CdCu2GeO4's room-temperature ML-estimated lattice contribution to the thermal conductivity is 2.4 W/mK. CaMg5As4's room-temperature ML-estimated lattice contribution to the thermal conductivity is 2.6 W/mK.